| Compound | Space group | Case | Method | Remark | Result |
|---|---|---|---|---|---|
| trigonal C3Ge2Ta4 | P-3m1 | - | ML-DFT-r2SCAN | - | formation energy -0.41 eV/atom |
| orthorhombic Ag2CdS4Sn | Pmn2_1 | Ag hopping between interstitial positions, ion charge: 1, path: the easiest | ML-HSE06 on a learned potential's paths | - | migration barrier 0.20 eV |
| trigonal NiO6PbPu | P-31c | - | ML-r²SCAN+U | - | hole mass 4.3 m_e |
| tetragonal CdHg2S4Zn | I-42m | La atom occupying a Cd lattice site (La_Cd) | ML-r²SCAN with HSE06 band edges | further charges may be stable | transition level above valence band (+1/0) 1.36 eV |